# Neural-network predictions for real and hypothetical materials

When amorphous Al97Zn3 oxide is calculated with ML-r2SCAN with HSE06's shift (remark: a learned potential made the glass; this method failed a lab check), the estimated E_Tauc is 5.31 eV.

When melt-quenched amorphous Na–Bi–Sb–S (63 at.% Na, 18 at.% Bi, 14 at.% Sb and 5 at.% S) is calculated with ML-r2SCAN with HSE06's shift (remark: a learned potential made the glass; this method failed a lab check), the estimated E_Tauc is 1.36 eV.

When melt-quenched amorphous SiBHfOx (Si:B:Hf = 75:14:11) is calculated with ML-r2SCAN with HSE06's shift (remark: a learned potential made the glass; this method failed a lab check), the estimated E_Tauc is 6.71 eV.

We ran ML-r2SCAN with HSE06's shift on amorphous As18Sb20Ge26Te36 (remark: a learned potential made the glass; this method failed a lab check) and found that its estimated E_Tauc is 0.43 eV.

We ran ML-r2SCAN with HSE06's shift on melt-quenched amorphous SiHfYOx (Si:Hf:Y = 46:28:26) (remark: a learned potential made the glass; this method failed a lab check) and found that its estimated E_Tauc is 6.08 eV.

When melt-quenched amorphous Al–As–Te (28 at.% Al, 39 at.% As and 33 at.% Te) is calculated with ML-r2SCAN with HSE06's shift (remark: a learned potential made the glass; this method failed a lab check), the estimated E_Tauc is 1.17 eV.

When amorphous Nb66Ti34 oxide is calculated with ML-r2SCAN with HSE06's shift (remark: a learned potential made the glass; this method failed a lab check), the estimated E_Tauc is 4.10 eV.

When melt-quenched amorphous Hf-Zr-O-N (cation ratio Hf:Zr = 57:43, N/(N+O) = 0.34) is calculated with ML-r2SCAN with HSE06's shift (remark: a learned potential made the glass; this method failed a lab check), the estimated E_Tauc is 3.38 eV.

When melt-quenched amorphous hafnium germanium titanium oxide (Ge/(Hf+Ge+Ti) = 0.17, Ti/(Hf+Ge+Ti) = 0.13) is calculated with ML-r2SCAN with HSE06's shift (remark: a learned potential made the glass; this method failed a lab check), the estimated E_Tauc is 4.43 eV.

We ran ML-r2SCAN with HSE06's shift on amorphous S60Nb40 oxynitride with 39% N (remark: a learned potential made the glass; this method failed a lab check) and found that its estimated E_Tauc is 3.10 eV.

When amorphous Sb19Ge11S70 is calculated with ML-r2SCAN with HSE06's shift (remark: a learned potential made the glass; this method failed a lab check), the estimated E_Tauc is 2.10 eV.

When melt-quenched amorphous Ge–Sb–Se (37 at.% Ge, 26 at.% Sb and 37 at.% Se) is calculated with ML-r2SCAN with HSE06's shift (remark: a learned potential made the glass; this method failed a lab check), the estimated E_Tauc is 0.50 eV.

When melt-quenched amorphous SiSrPOx (Si:Sr:P = 75:18:7) is calculated with ML-r2SCAN with HSE06's shift (remark: a learned potential made the glass; this method failed a lab check), the estimated E_Tauc is 6.78 eV.

We ran ML-r2SCAN with HSE06's shift on amorphous Fe85Ge15 oxide (remark: a learned potential made the glass; this method failed a lab check) and found that its estimated E_Tauc is 3.89 eV.

We ran ML-r2SCAN with HSE06's shift on amorphous Sr95La5 oxide (remark: a learned potential made the glass; this method failed a lab check) and found that its estimated E_Tauc is 3.65 eV.

We ran ML-r2SCAN with HSE06's shift on melt-quenched amorphous B–Se (33 at.% B and 67 at.% Se) (remark: a learned potential made the glass; this method failed a lab check) and found that its estimated E_Tauc is 2.34 eV.

When melt-quenched amorphous TiZrSiAlOx (Ti:Zr:Si:Al = 44:34:15:7) is calculated with ML-r2SCAN with HSE06's shift (remark: a learned potential made the glass; this method failed a lab check), the estimated E_Tauc is 4.30 eV.

When melt-quenched amorphous silicon hafnium zirconium oxide (Hf/(Si+Hf+Zr) = 0.17, Zr/(Si+Hf+Zr) = 0.14) is calculated with ML-r2SCAN with HSE06's shift (remark: a learned potential made the glass; this method failed a lab check), the estimated E_Tauc is 5.94 eV.

When melt-quenched amorphous YKHfOx (Y:K:Hf = 55:24:21) is calculated with ML-r2SCAN with HSE06's shift (remark: a learned potential made the glass; this method failed a lab check), the estimated E_Tauc is 5.09 eV.

We ran ML-r2SCAN with HSE06's shift on amorphous Sr53Ge47 oxynitride with 15% N (remark: a learned potential made the glass; this method failed a lab check) and found that its estimated E_Tauc is 3.90 eV.

When melt-quenched amorphous SiNaOx (Si:Na = 96:4) is calculated with ML-r2SCAN with HSE06's shift (remark: a learned potential made the glass; this method failed a lab check), the estimated E_Tauc is 7.79 eV.

When melt-quenched amorphous NbScLaOx (Nb:Sc:La = 62:21:17) is calculated with ML-r2SCAN with HSE06's shift (remark: a learned potential made the glass; this method failed a lab check), the estimated E_Tauc is 4.40 eV.

When melt-quenched amorphous Ge–Sb–Se (11 at.% Ge, 11 at.% Sb and 78 at.% Se) is calculated with ML-r2SCAN with HSE06's shift (remark: a learned potential made the glass; this method failed a lab check), the estimated E_Tauc is 1.50 eV.

When amorphous La53W33Zr14 oxide is calculated with ML-r2SCAN with HSE06's shift (remark: a learned potential made the glass; this method failed a lab check), the estimated E_Tauc is 4.47 eV.

When melt-quenched amorphous As–Te–S (7 at.% As, 12 at.% Te and 81 at.% S) is calculated with ML-r2SCAN with HSE06's shift (remark: a learned potential made the glass; this method failed a lab check), the estimated E_Tauc is 1.62 eV.

When amorphous Si24Ga15Te45Se16 is calculated with ML-r2SCAN with HSE06's shift (remark: a learned potential made the glass; this method failed a lab check), the estimated E_Tauc is 1.31 eV.

We ran ML-r2SCAN with HSE06's shift on melt-quenched amorphous HfYOx (Hf:Y = 97:3) (remark: a learned potential made the glass; this method failed a lab check) and found that its estimated E_Tauc is 5.46 eV.

We ran ML-r2SCAN with HSE06's shift on melt-quenched amorphous Sr-Hf-La-Y-O-N (cation ratio Sr:Hf:La:Y = 31:26:26:17, N/(N+O) = 0.5) (remark: a learned potential made the glass; this method failed a lab check) and found that its estimated E_Tauc is 2.88 eV.

When amorphous Sb24As9Ge3Te64 is calculated with ML-r2SCAN with HSE06's shift (remark: a learned potential made the glass; this method failed a lab check), the estimated E_Tauc is 0.59 eV.

When amorphous Si48B37Mg15 oxide is calculated with ML-r2SCAN with HSE06's shift (remark: a learned potential made the glass; this method failed a lab check), the estimated E_Tauc is 7.21 eV.

We ran ML-r2SCAN with HSE06's shift on amorphous Ga53Fe47 oxide (remark: a learned potential made the glass; this method failed a lab check) and found that its estimated E_Tauc is 3.78 eV.

We ran ML-r2SCAN with HSE06's shift on melt-quenched amorphous HfLuAlOx (Hf:Lu:Al = 62:29:9) (remark: a learned potential made the glass; this method failed a lab check) and found that its estimated E_Tauc is 5.53 eV.